Machine-learning estimates, not calculations

compound; system; functional; migration barrier [eV]
rutile titania; Mn_i migration, triply positive; ML-HSE06 hybrid DFT; 0.98